Estimated by a model fitted to DFT

{"compound": "antiperovskite Sr3BiN (110) grown on trigonal SrZn2P2 (0001)", "method": "ML-estimated r²SCAN+rVV10", "work of separation W_sep [J m-2]": 1.17}
{"compound": "cubic YbHg (100) grown on orthorhombic Ir2Si (010)", "method": "ML-estimated r²SCAN+rVV10", "work of separation W_sep [J m-2]": 3.34}
{"compound": "trigonal Ti6O (10-10) grown on bcc Ta (110)", "method": "ML-estimated r²SCAN+rVV10", "work of separation W_sep [J m-2]": 4.23}
{"compound": "monoclinic HfTe3 (001) grown on Td-WTe2 (001)", "method": "ML-estimated r²SCAN+rVV10", "work of separation W_sep [J m-2]": 0.3}
{"compound": "monoclinic Ni3Sn4 (001) grown on tetragonal SrNb4O6 (001)", "method": "ML-estimated r²SCAN+rVV10", "work of separation W_sep [J m-2]": 1.12}
{"compound": "tetragonal Ta2Ni (110) grown on tetragonal Ba2SnO4 (001)", "method": "ML-estimated r²SCAN+rVV10", "remark": "this method failed a lab check: work of separation", "work of separation W_sep [J m-2]": 2.04}
{"compound": "Fm-3m HgPo(110) on Fd-3m Si(110)", "method": "ML-estimated r²SCAN+rVV10", "remark": "this method failed a lab check: work of separation", "work of separation W_sep [J m-2]": 1.78}
{"compound": "Pm-3m HoHg(100) on P21/m V2O5(001)", "method": "ML-estimated r²SCAN+rVV10", "remark": "this method failed a lab check: work of separation", "work of separation W_sep [J m-2]": 4.43}
{"compound": "hexagonal Cr2AlC (10-10) grown on orthorhombic Pb2OClF (001)", "method": "ML-estimated r²SCAN+rVV10", "remark": "this method failed a lab check: work of separation", "work of separation W_sep [J m-2]": 0.75}
{"compound": "hexagonal Co (0001) grown on α2-Ti3Al (10-10)", "method": "ML-estimated r²SCAN+rVV10", "work of separation W_sep [J m-2]": 4.53}
{"compound": "hexagonal TaSi2 (0001) grown on bcc V (100)", "method": "ML-estimated r²SCAN+rVV10", "work of separation W_sep [J m-2]": 4.62}
{"compound": "rhombohedral B13C2 (01-12) grown on tetragonal YSi2 (101)", "method": "ML-estimated r²SCAN+rVV10", "work of separation W_sep [J m-2]": 2.93}
{"compound": "cubic MgAg (110) grown on tetragonal YSi2 (103)", "method": "ML-estimated r²SCAN+rVV10", "work of separation W_sep [J m-2]": 1.56}
{"compound": "Td-WTe2 (001) grown on hexagonal Nb2AlC (0001)", "method": "ML-estimated r²SCAN+rVV10", "work of separation W_sep [J m-2]": 1.95}
{"compound": "hexagonal Nb5N6 (0001) grown on hexagonal V2AlC (0001)", "method": "ML-estimated r²SCAN+rVV10", "work of separation W_sep [J m-2]": 2.45}
{"compound": "hexagonal Cd (0001) grown on monoclinic CuAl (10-1)", "method": "ML-estimated r²SCAN+rVV10", "work of separation W_sep [J m-2]": 1.61}
{"compound": "I4/mmm Gd2BiO2(101) on Pm-3m HoTl(110)", "method": "ML-estimated r²SCAN+rVV10", "work of separation W_sep [J m-2]": 1.63}
{"compound": "hexagonal WN (10-10) grown on L12 NbIr3 (111)", "method": "ML-estimated r²SCAN+rVV10", "work of separation W_sep [J m-2]": 2.39}
{"compound": "WSi2 (101) covered by Au (001)", "method": "ML-estimated r²SCAN+rVV10", "remark": "this method has passed no lab check, and failed one on pairs that react", "work of separation W_sep [J m-2]": 2.83}
{"compound": "tetragonal Ba2ZrO4 (001) grown on tetragonal BaZrN2 (001)", "method": "ML-estimated r²SCAN+rVV10", "work of separation W_sep [J m-2]": 1.45}
{"compound": "cubic SrHg (110) grown on cubic Rb2Se (111)", "method": "ML-estimated r²SCAN+rVV10", "remark": "this method failed a lab check: work of separation", "work of separation W_sep [J m-2]": 0.31}
{"compound": "cubic Cu3Au (100) grown on hexagonal Ru (10-10)", "method": "ML-estimated r²SCAN+rVV10", "work of separation W_sep [J m-2]": 4.08}
{"compound": "tetragonal WSi2 (110) grown on orthorhombic SrRuO3 (010)", "method": "ML-estimated r²SCAN+rVV10", "work of separation W_sep [J m-2]": 2.93}
{"compound": "Rh(001) on S-ended Ti2SC(0001) (211 MAX structure)", "method": "ML-estimated r²SCAN+rVV10", "remark": "this method has passed no lab check, and failed one on pairs that react", "work of separation W_sep [J m-2]": 2.79}